Surrogate-model predictions

{"compound": "Zr3AlN (001)/MoN (11-20) stack", "method": "ML-r²SCAN+rVV10", "work of separation [J/m²]": 3.76}
{"compound": "V3B4 (110)/Zr5Te6 (11-20) stack", "method": "ML-r²SCAN+rVV10", "work of separation [J/m²]": 2.53}